| Compound | Symmetry | Method | Rigidity modulus [GPa] |
|---|---|---|---|
| As3S6Sc | R3 | ML-r2SCAN+rVV10 | 12.7 |